# Learned estimates of DFT results for known or invented materials

Crystal & Theory & Remark & Result \\
\hline
monolayer PtS2 on RhTe2 & ML-r²SCAN+rVV10 & - & unrelaxed separation energy per unit area 0.34 J m-2 \\
KSbO3/K0.5Na0.5NbO3 on Ca0.5Pb0.5HfO3(001) & an ML model of a dielectric-dependent hybrid + spin-orbit coupling & this method failed a lab check & valence band offset of KSbO$_3$ with respect to K$_{0.5}$Na$_{0.5}$NbO$_3$ -0.37 eV \\